Learned estimates of DFT results for materials that may not exist.

1. rhombohedral CeIrH6 [#166]: ML-hybrid DFT (HSE06) predicted energy band gap 3.12 eV